Estimates from a network trained on simulations for real and hypothetical materials (not first-principles results)

Calculations on YTa4S8 (space group Cmmm) with ML-r2SCAN yield a ΔH_f of -1.46 eV atom⁻¹.
Calculations on Sr₂AgNi₂As₃O₁₂ (space group C2/c) with ML-r2SCAN+U yield a ΔH_f of -1.86 eV atom⁻¹.
Calculations on In₃Fe₂Sn (space group Cmcm) with ML-r2SCAN yield a ΔH_f of 0.11 eV atom⁻¹.
Calculations on IrGaS₃ (space group P2₁/m) with ML-r2SCAN+rVV10 yield a ΔH_f of -0.59 eV atom⁻¹.
With ML-r2SCAN+rVV10, we obtain for K3Al2Ag3P2S11 (space group Pnma) a ΔH_f of -0.87 eV atom⁻¹.
With ML-r2SCAN, we obtain for ordered AgGa₀.₂₅Al₁.₇₅ (space group P3̄m1) a ΔH_f of 0.01 eV atom⁻¹.
Calculations on Al₄Y₂Sr₆O₁₅ (space group P2/c) with ML-r2SCANh yield a ΔH_f of -3.38 eV atom⁻¹.
Calculations on CoIrVSi (space group F4̄3m) with ML-r2SCAN yield a ΔH_f of -0.51 eV atom⁻¹.